Machine-learning estimates, not calculations

Crystal & Theory & Remark & Work of separation [J/m²] \\
\hline
LaZn$_5$(11-21)/TiRu(100) interface & surrogate r2SCAN+rVV10 & - & 3.9 \\
NbIr(110)/MgAl$_2$O$_4$(100) interface & surrogate r2SCAN+rVV10 & this method failed a lab check: work of separation & 3.1 \\